ML-r²SCAN gives MoAs3P in C2/m, No. 12 a free-carrier plasma frequency of 1.86 eV.

ML-r²SCAN predicts that Y4PtGaO in Cmcm, No. 63 has a free-carrier plasma frequency of 1.97 eV.

ML-r2SCAN+rVV10 predicts that Co3In3P4 in P21, No. 4 has a free-carrier plasma frequency of 1.73 eV.

ML-r²SCAN gives AuZnAl4 in P4/mmm a free-carrier plasma frequency of 6.31 eV.

ML-r²SCAN gives Pt15Sn4Te in P4/mmm, No. 123 a free-carrier plasma frequency of 2.16 eV.

ML-r²SCAN predicts that Ca2Pt4Ga3As in P-4m2, No. 115 has a free-carrier plasma frequency of 4.05 eV.

ML-r²SCAN gives Cu2AuZr3 in Fmmm, No. 69 a free-carrier plasma frequency of 3.33 eV.

ML-r²SCAN gives AgNiSe4 in P21/c, No. 14 a free-carrier plasma frequency of 2.50 eV.

ML-r²SCAN predicts that Y2Ta2InSn4 in Amm2, No. 38 has a free-carrier plasma frequency of 2.64 eV.

ML-r²SCAN gives SrPd2In3 in Cmcm a free-carrier plasma frequency of 3.85 eV.

ML-r²SCAN gives Fe5Ni5Cu2 in C2/m, No. 12 a free-carrier plasma frequency of 5.81 eV.

ML-r²SCAN predicts that Sc4CoPt2 in R-3m has a free-carrier plasma frequency of 3.16 eV.